Approximate values from a learned model for possibly hypothetical materials (not simulated directly).

ML-r2SCAN+rVV10 run on In2GeS4 (space group #166), In and Ge on each other's sites, charge: 0 finished: energy to exchange two nearby atoms = 0.22 eV
ML-r²SCAN run on MgZr2Se4 (space group P2/m) finished: shear modulus = 38.1 GPa
ML-r2SCAN with HSE06's shift run on amorphous Al52Zr48 oxynitride with 46% N (remark: a learned potential made the glass; this method failed a lab check) finished: estimated Tauc gap = 3.50 eV
ML-r2SCAN+rVV10 run on Ge43Te9Se48 glass (at.%) (remark: a learned potential made the glass) finished: density = 4.73 g/cm³
ML-r2SCAN+U+rVV10 run on MnUNaRbCs2Cl11 (space group #163) (remark: without LO-TO splitting) finished: top optical phonon = 307 cm⁻¹
ML-HSE run on Y3RbO5 (space group #62) finished: electronic permittivity = 3.35
ML-r2SCAN with HSE06 band edges run on ordered CaZr0.5Ti0.5SiO5 (space group #2), Y substitutional on Ca (YCa) (remark: further charges may be stable) finished: transition level above valence band (+1/0) = 3.93 eV
ML-RPBE run on VScN2 (space group #194), (10-10) facet finished: adsorption energy of N by RPBE = -0.42 eV
ML-r²SCAN run on In6O10 (space group #148), In and O on each other's sites, charge: 0 finished: energy to exchange two nearby atoms = 6.14 eV
ML-r²SCAN run on Ru2Sc3 (space group I4/mmm), Sc and Ru on each other's sites, charge: 0 finished: energy to exchange two nearby atoms = 2.66 eV
ML-r2SCAN+rVV10 with HSE06 band edges run on tetragonal CoPt(001)/cubic calcium telluride (100) (remark: this method failed a lab check) finished: electron barrier = 0.68 eV
ML-HSE06, on the structure from r2SCAN+U run on GaO2 (space group #4) finished: electronic permittivity in HSE06 = 3.62